Surrogate-model predictions

{"compound": "LaAlO3", "system": "interstitial I atoms in the -1 charge state, rhombohedral", "method": "estimated HSE06", "migration barrier [eV]": 1.16}
{"compound": "corundum (Al2O3)", "system": "Ni at an interstitial site and a single La atom replacing Al on neighbouring sites", "method": "ML-HSE06", "neutral complex dissociation energy [eV]": 0.34}